Surrogate-model predictions

Within ML-estimated HSE, substitutional phosphorus neighboring a vanadium interstitial in diamond cubic silicon is found to have a binding energy Eb for P_Si⁺¹ + vanadium_i⁺¹ ⇌ (P_Si–vanadium_i)⁺² (positive means attraction) of -0.3 eV.
Within surrogate HSE06, Sr on the Hf sublattice next to As substituting for Hf in monoclinic HfO2 is found to have a binding energy (positive if they attract) (between neutral defects) of 3.28 eV.
A single Be interstitial directly beside Pt substituting for C in 4H-SiC in P63mc was studied in ML-predicted HSE06, where its binding energy at E_F = mid-gap equals 1.42 eV.
Within ML-estimated HSE06, a complex of Mo replacing a Ca atom and substitutional Na on the Ca sublattice in fluorite CaF2 is found to have a binding energy (positive if they attract) (Mo_Ca(0) + Na_Ca(-1) → Mo_Ca–Na_Ca(-1)) of 0.07 eV.
Within ML-HSE06, Ba on Hf's site next to a vacancy of Hf in Hf0.5Zr0.5O2 in hafnia's polar orthorhombic form, with Hf and Zr in alternate (001) planes is found to have a binding energy (positive if they attract) (Fermi level at the conduction band's bottom) of -0.34 eV.
Within surrogate HSE06, W on Ga's site next to interstitial Fe in wurtzite GaN in P63mc is found to have a neutral complex dissociation energy of 0.83 eV.
A Be atom occupying a Zr site paired with substitutional Ga on the Zr sublattice in monoclinic ZrO2 was studied in ML-HSE06, where its complex binding energy with E_F at the conduction band's bottom equals 0.02 eV.
Within ML-HSE06, Y on the Ga sublattice with Zr at a site normally held by Ga as its nearest neighbour in monoclinic Ga2O3 is found to have a binding energy for Y_Ga(0) + Zr_Ga(+1) → Y_Ga–Zr_Ga(+1) of 0.07 eV.
Within ML-HSE06, a W atom occupying an Al site paired with Zn on the Al site in wurtzite AlN is found to have an association energy for W_Al(0) + Zn_Al(-1) → W_Al–Zn_Al(-1) of 0.12 eV.
Within estimated HSE06, the H interstitial paired with the N interstitial at nearest-neighbour distance in α-quartz SiO2 is found to have a charge-conserving binding energy for H_i(-1) + N_i(-1) → H_i–N_i(-2) of -0.45 eV.
Within ML-HSE06, Re on Al's site next to interstitial N in θ-Al2O3 is found to have a binding energy with the Fermi level at the conduction band's bottom of -0.08 eV.
Within ML-estimated HSE06, the Mn_B-Zn_B pair in cubic BAs is found to have a binding energy of the +1 complex of 0.27 eV.